{"compound": "Cu₃NbSSe₃", "space_group": "No. 160", "method": "ML-r2SCAN", "electronic part of the relative permittivity (ε_el)": 6.7}
{"compound": "Ca2P7Br", "space_group": "P21/m", "method": "ML-r2SCAN", "clamped-ion permittivity ε_∞ computed with the r2SCAN functional": 6.4}
{"compound": "Cr₂HfMgS₆", "space_group": "No. 146", "method": "ML-r2SCAN and r2SCAN+rVV10", "electronic part of the relative permittivity (ε_el)": 9}
{"compound": "BiLaSSe₂Zn", "space_group": "No. 63", "method": "ML-r2SCAN and r2SCAN+rVV10", "electronic part of the relative permittivity (ε_el)": 10}
{"compound": "Ga₂MgSe₄", "space_group": "No. 166", "method": "ML-HSE06", "electronic part of the relative permittivity (ε_el)": 6.1}
{"compound": "Mg₁₅O₃₂ScSi₇Y", "space_group": "No. 8", "method": "ML-r2SCAN", "electronic part of the relative permittivity (ε_el)": 3.0}
{"compound": "AgGa3As2Te2", "space_group": "R3m", "method": "ML-r2SCAN and r2SCAN+rVV10", "electronic part of the relative permittivity (ε_el)": 12}
{"compound": "MoB2O6", "space_group": "P21", "method": "ML-HSE06", "electronic part of the relative permittivity (ε_el)": 3.2}
{"compound": "Cd₄Ge₃O₁₆Ti₃", "space_group": "No. 12", "method": "ML-r2SCAN", "electronic part of the relative permittivity (ε_el)": 4.6}
{"compound": "ordered Cs₀.₅K₀.₅Ca₃SiAs", "space_group": "No. 160", "method": "ML-r2SCAN", "clamped-ion permittivity ε_∞ computed with the r2SCAN functional": 7.5}
{"compound": "Ga₂MgO₂S₂", "space_group": "No. 176", "method": "ML-r2SCAN", "electronic part of the relative permittivity (ε_el)": 4.0}
{"compound": "Ag₂BeSiTe₄", "space_group": "No. 82", "method": "ML-r2SCAN", "clamped-ion permittivity ε_∞ computed with the r2SCAN functional": 9}
{"compound": "ordered KLu₃Br₇.₅Cl₆.₅", "space_group": "No. 115", "method": "ML-HSE06", "electronic part of the relative permittivity (ε_el)": 3.3}
{"compound": "B₂FeO₄", "space_group": "No. 122", "method": "ML-HSE06", "electronic part of the relative permittivity (ε_el)": 3.2}
{"compound": "C₄H₆HgN₈", "space_group": "No. 88", "method": "ML-r2SCAN and r2SCAN+rVV10", "electronic part of the relative permittivity (ε_el)": 2.9}
{"compound": "As₂CaSrZn", "space_group": "No. 36", "method": "ML-r2SCAN and r2SCAN+rVV10", "electronic part of the relative permittivity (ε_el)": 9}